Predictions of a model fitted to DFT for real and hypothetical materials (not calculations).

According to ML-HSE, HgZnN2O7 (C2) has a predicted VBM–CBM gap of 3.67 eV.

At the ML-r²SCAN level, the (01-1) BiZrO4 surface (P-1, No. 2) (from the bulk band edges) shows a VBM depth below vacuum of 6.18 eV.

According to ML-r²SCAN, Ti2Ru3Cu (Cmmm, No. 65) has a bulk modulus K of 226 GPa.

At the ML-r2SCAN with HSE06's shift level, Ga0.61P0.39O1.89 glass (remark: a learned potential made the glass; this method failed a lab check) shows a predicted Tauc optical gap of 4.93 eV.

According to ML-r²SCAN, the (001) surface of AgTeO2(NO3) (Pbcn) (from the bulk band edges) has a VBM depth below vacuum of 6.80 eV.

At the ML-HSE level, Ba3Sb2Se7 (C2/c) shows a predicted VBM–CBM gap of 2.11 eV.

At the ML-r2SCAN+U level, Pb3Fe2(PO4)4 (P2_1/c, No. 14) shows a static relative permittivity of 18.6.

According to ML-r2SCAN+rVV10, Se0.39Si0.33As0.28 glass (remark: a learned potential made the glass) has a material density of 3.59 g cm⁻³.